Approximate values from a learned model for known or invented materials (not first-principles results):

| compound | symmetry | functional | result |
|---|---|---|---|
| MgFeRh₄In₂ | No. 123 | ML-r2SCAN | average interband ε₂ between 800 and 2500 nm 26.9 |
| Zn₁₈Si₁₀Ag₃Pb₅ | No. 65 | ML-r2SCAN | smallest intraband plasma frequency 1.90 eV |